ML-estimated electron affinity [GeO] = 3.41 eV